Estimates from a network trained on simulations for real and hypothetical materials (not simulated directly).

At the ML-r²SCAN+rVV10 level, WSe$_2$(0001) [P6$_3$/mmc]/MoTe$_2$(0001) [P6$_3$/mmc] shows an interface dipole potential step ΔV of 0.02 eV. According to ML-r2SCAN meta-GGA, Sr3RuRh2Ga3 in P-62m has a volume-normalised absorption cross-section of a small spherical particle in water over 700–1350 nm of 5.60 μm²/μm³. At the ML-r2SCAN meta-GGA level, VCrPd in P4mm shows a Pugh's ratio B/G of 2.15. At the ML-r²SCAN and HSE06 level, Y$_8$MnFe$_4$Sc$_3$O$_{24}$ in Cc shows an ionic permittivity of 16.4. At the ML-r²SCAN+U level, LaCe$_2$In$_4$Cu$_2$NiO$_{15}$ in P$\bar{1}$ shows a largest atomic magnetic moment of 1.64 μ_B. According to ML-r²SCAN+U shifted to the HSE06 gap, BiCr(PS$_4$)$_2$ in P$\bar{3}$m1 has a refractive index at 589 nm for light polarized along c of 2.79. At the ML-r2SCAN meta-GGA level, TaAg$_{12}$Ga$_3$ in P4/mmm shows a ρλ product along the best axis of 12.6 ×10⁻¹⁶ Ω m². According to ML-r²SCAN+rVV10 shifted to the HSE06 gap, defect chalcopyrite magnesium gallium selenide has an index of refraction n for 589 nm light of 2.59.